orthorhombic Sc₄MoN₄ (space group Cmcm, no. 63), (0 4 1) face
functional: ML-DFT (r2SCAN)
surface energy: 1.76 J/m²

cubic Li₃SmN₂ (space group Ia3̄, no. 206)
functional: ML-DFT (r2SCAN)
remark: 4f levels left out
predicted band gap: 2.28 eV